ML estimates for materials that may not exist (not simulated directly)

Fm-3m CaO(100) on I-42d AgGaSe2(101), fit 2; ML-r2SCAN+rVV10 with HSE06 band edges; VBO (CaO − AgGaSe₂): -0.91 eV
NaCl (110)/Si (100); ML-r2SCAN+rVV10 with HSE06 band edges; VBO (NaCl − Si): -4.24 eV
InS (010)/AgCl (110); ML-r2SCAN+rVV10 with HSE06 band edges; VBO (InS − AgCl): 0.61 eV
SrMg₂Bi₂ (0001)/rhombohedral Ga₂O₃ (011̄2); ML-r2SCAN+rVV10 with HSE06 band edges; VBO (SrMg₂Bi₂ − Ga₂O₃): 4.34 eV
F-43m BAs(110) on P42/mnm CoF2(100); ML-r2SCAN+rVV10 with HSE06 band edges; VBO (BAs − CoF₂): 2.69 eV
hexagonal MoTe₂ (0001)/Rb₂HgO₂ (001); ML-r2SCAN+rVV10 with HSE06 band edges; VBO (MoTe₂ − Rb₂HgO₂): -0.13 eV
P-3m1 ThCu2P2(10-11) on P41212 TeO2(100), fit 3; ML-r2SCAN+rVV10 with HSE06 band edges; VBO (ThCu₂P₂ − TeO₂): 2.75 eV
cubic CdSe (110)/ThO₂ (111); ML-r2SCAN+rVV10 with HSE06 band edges; VBO (CdSe − ThO₂): 1.57 eV
F-43m NbRuSb(110) on F-43m SiGe(110); ML-r2SCAN+rVV10 with HSE06 band edges; VBO (NbRuSb − SiGe): -0.39 eV
Bi₂O₂Se (112)/Ag₃AsSe₄ (010) (Pmn2₁); ML-r2SCAN+rVV10 with HSE06 band edges; VBO (Bi₂O₂Se − Ag₃AsSe₄): -0.11 eV
AgCl (110)/cubic La₂O₃ (110); ML-r2SCAN+rVV10 with HSE06 band edges; VBO (AgCl − La₂O₃): 1.01 eV
SrMg₂Sb₂ (0001)/LaYO₃ (001); ML-r2SCAN+rVV10 with HSE06 band edges; VBO (SrMg₂Sb₂ − LaYO₃): 2.91 eV
TiO₂ (100) (P4₂/mnm)/MgSe (100); ML-r2SCAN+rVV10 with HSE06 band edges; VBO (TiO₂ − MgSe): -2.60 eV
Rh₂S₃ (010)/CuBr (110); ML-r2SCAN+rVV10 with HSE06 band edges; VBO (Rh₂S₃ − CuBr): 0.19 eV
I-42d MgGeAs2(001) on Fm-3m MgS(100); ML-r2SCAN+rVV10 with HSE06 band edges; VBO (MgGeAs₂ − MgS): 1.86 eV
Cs₂TeBr₆ (111)/SrZnO₂ (001); ML-r2SCAN+rVV10 with HSE06 band edges; VBO (Cs₂TeBr₆ − SrZnO₂): -0.45 eV
GaSb (110)/Rb₂PtCl₆ (110); ML-r2SCAN+rVV10 with HSE06 band edges; VBO (GaSb − Rb₂PtCl₆): 2.50 eV
RbAlF₄ (001)/RuAl₂ (001), coincidence cell 2; ML-r2SCAN+rVV10 with HSE06 band edges; VBO (RbAlF₄ − RuAl₂): -3.46 eV
Fm-3m SnTe(110) on Pna21 MgGeN2(010); ML-r2SCAN+rVV10 with HSE06 band edges; VBO (SnTe − MgGeN₂): 2.60 eV
hexagonal GaN (112̄0)/ScCl₃ (0001); ML-r2SCAN+rVV10 with HSE06 band edges; VBO (GaN − ScCl₃): 2.62 eV
Mg₂GeO₄ (110)/Ga₂AsP (001) [zincblende (100)]; ML-r2SCAN+rVV10 with HSE06 band edges; VBO (Mg₂GeO₄ − Ga₂AsP): -3.28 eV
K₂PdCl₆ (110)/NaCl (100), coincidence cell 2; ML-r2SCAN+rVV10 with HSE06 band edges; VBO (K₂PdCl₆ − NaCl): -0.41 eV
Li₂ZrF₆ (101̄0)/BaS₃ (001); ML-r2SCAN+rVV10 with HSE06 band edges; VBO (Li₂ZrF₆ − BaS₃): -4.54 eV
NaScO₂ (0001)/La₂O₂Te (101); ML-r2SCAN+rVV10 with HSE06 band edges; VBO (NaScO₂ − La₂O₂Te): -2.39 eV